Compound, Method, Unrelaxed work of separation [J/m²]
1L-PtS₂ in contact with Sn(101), ML-r2SCAN+rVV10, 0.5
1L-Bi₂Se₃ in contact with Sb(0001), ML-r2SCAN+rVV10, 0.3
1L-GaTe in contact with NbSe₂, ML-r2SCAN+rVV10, 0.3
monolayer phosphorene on TiN(100), ML-r2SCAN+rVV10, 0.9
monolayer SnSe2 on Ru(10-10), ML-r2SCAN+rVV10, 6.1
1L-MoSe₂ in contact with Rh(100), ML-r2SCAN+rVV10, 1.6
1L-arsenene in contact with Ta(110), ML-r2SCAN+rVV10, 3.2
1L-HfS₂ in contact with Cu(110), ML-r2SCAN+rVV10, 1.1
1L-Bi₂Se₃ in contact with Pd(111), ML-r2SCAN+rVV10, 1.6
1L-ZrNCl in contact with Os(0001), ML-r2SCAN+rVV10, 0.4
1L-ZrS₃ in contact with Pd(111), ML-r2SCAN+rVV10, 1.8
monolayer GeSe on Co(0001), ML-r2SCAN+rVV10, 2.5
1L-GaTe in contact with Bi(011̄2), ML-r2SCAN+rVV10, 0.3
monolayer α-In2Se3 (octahedral In down) on As(01-12), ML-r2SCAN+rVV10, 0.4
1L-Bi₂Se₃ in contact with Mo(110), ML-r2SCAN+rVV10, 4.8
1L-arsenene in contact with TiSe₂, ML-r2SCAN+rVV10, 0.3